These notes report only estimates from a machine-learned model of what the named methods would give, not calculations or measurements. Some random noise has been added.

System: the (Wᵢ + Auᵢ) complex in AlN (aluminum nitride); functional: ML-HSE06; association energy for neutral pair from neutral constituents (energy cost of separating the pair): 3.1 eV.
Question: For an interface holding 3/4 ML of F between Mg(0001) and Mo2C(111) (ζ-Fe2N type) (remark: this method has passed no lab check, and failed one on pairs that react), what is the work of adhesion (energy per area to part the interface into relaxed surfaces, leaving the impurity where the energy is lower) in ML-r2SCAN+rVV10? Answer: 2.2 J m⁻².
Within the ML-r2SCAN approximation, the segregation energy (energy change on moving the dopant from inside the semiconductor to its most stable interface site) for the Pb/Si(111) heterointerface hosting an extra C atom between lattice sites (remark: an idealized interface) takes the value -0.74 eV.
ML-r2SCAN predicts the relaxed work of separation (impurity left on the energetically preferred surface) for a layer of Sn(100) on a substrate of BaO(001) (rock salt type) with F at 4.4 atoms per nm² sandwiched between them (remark: not checked against measurements) to be 0.9 J m⁻².
If ML-r2SCAN is used for an interstitial F atom sitting between the Hf0.6Mg0.4O1.6 film and the Si(100) surface (remark: an idealized interface; a learned potential made the glass), the resulting segregation energy (best interface site versus semiconductor bulk, negative values favour pile-up) is -2.0 eV.
